Estimates, from a fitted model

For each compound: ML-estimated volume modulus [GPa]; ML-estimated formation enthalpy [eV/atom]; ML-estimated melting point T_m [kelvins]; ML-estimated mean atomic volume [Å³]; ML-estimated Debye temperature [K]
NaGaS2 [R-3m] is 43.4 -1.19 1200 20.8 304
Zr2Ni0.47Fe0.53 is 103 -0.28 1300 18.78 235
SrAg2.67Ge1.33 is 65 -0.31 1100 21.3 223
Fe1.6Rh0.4P is 182 -0.54 1500 11.61 438
Sr4GeF12 is 65 -3.81 1300 14.39 358
monoclinic YBSe3 [C2/c] is 49.5 -1.16 1300 22.7 246
CaTbO3 is 126 -3.44 2200 13.84 433
CoP0.4As2.6 is 133 -0.27 1300 16.70 432
HoAlTe2 is 41.8 -1.10 1500 28.4 199
Sc2SrO4 is 151 -3.73 2400 12.64 582
Tb2HfGa6 is 87 -0.64 1600 19.26 309
Y0.07Zr0.93O1.971 is 185 -3.80 2500 11.55 552
Mo3HfK2O12 is 33.5 -2.39 1300 16.37 267
B7.5C7.5H23 is 10.1 -0.16 290 9.08 350
Al2Gd2BaO7 is 155 -3.62 2100 12.27 506
NiBaP2O7 is 61 -2.61 1500 12.75 409